Estimated by a model fitted to DFT

diamond cubic Si, Hf substituting for Si and the Bi_Si substitutional defect on neighbouring sites
functional: surrogate HSE06
binding energy for all-neutral constituents: 0.09 eV

monoclinic ZrO2, nearest-neighbor pair of an extra, interstitial fluorine atom and lithium on the zirconium site
functional: ML-estimated HSE06
binding energy associated with Li_Zr(-1) + F_i(-1) → Li_Zr–F_i(-2): 1.41 eV

monoclinic HfO2, C_Hf-V_Hf pair with charge -4
functional: ML-r2SCAN
migration enthalpy: 2.11 eV

wurtzite GaN, nearest-neighbour configuration of the C_N substitutional defect and one Te atom in place of a host N atom
functional: ML-predicted HSE06
binding energy (positive if they attract) (Fermi level at the valence band's top): 0.98 eV